Properties predicted by machine learning (not calculations).

compound  symmetry  theory  mh [m₀]
scandium(III) sulfide  R-3, #148  ML-r2SCAN+rVV10  0.65